Estimates, from a fitted model

Columns: ML-estimated dielectric constant; ML-estimated volume per atom [Å³]; ML-estimated band gap [eV]; ML-estimated Debye temperature [K]; ML-estimated heat of formation [eV/atom]
Mn1 S3 Y1, 18, 20.2, 1.3, 326, -1.64
O4 Pr1 Sb1, 15, 13.54, 3.8, 421, -2.65
La4 Na3 O12 Y3, 23, 15.32, 5.1, 403, -3.36
Li0.9Sc0.6Zr0.4O2 (space group I41/amd), 19, 10.54, 5.2, 625, -3.28
Cs1 Nb2 Nd1 S7, 28, 25.0, 1.4, 228, -1.45
Ba6 Co1 O15 Si4, 11, 15.64, 3.6, 374, -3.17
Mn1 O3 Se2, 9, 16.16, 3.2, 282, -1.13
Lu1 O4 Sb1, 14, 12.15, 4.2, 407, -2.67
Mg$_{0.1}$Ga$_{1.9}$O$_{3}$ (space group No. 12), 11, 10.45, 5.0, 560, -2.30
tricalcium diphosphide (Ca$_{3}$P$_{2}$) (space group No. 224), 14, 27.2, 1.8, 360, -1.26
Ba$_{2}$TbNbCe$_{0.0178}$Bi$_{0.0002}$O$_{6.04}$, 41, 15.20, 3.7, 422, -3.41
Ca1 O4 P2 (space group No. 5), 7.0, 14.05, 5.7, 399, -2.56
Mg$_{0.91}$Zn$_{0.09}$V$_{2}$S$_{6}$, 15, 19.19, 0.9, 309, -0.98
Ti$_{0.25}$Zr$_{0.0625}$C$_{0.1875}$Hf$_{0.25}$Sn$_{0.25}$O$_{2}$, 24, 11.70, 3.6, 449, -2.74
Al10 Na2 O17 Tl2, 10, 13.01, 4.8, 453, -3.01
Ce2 Na2 O12 Si1 Sn1 Te2, 12, 14.34, 3.0, 366, -2.45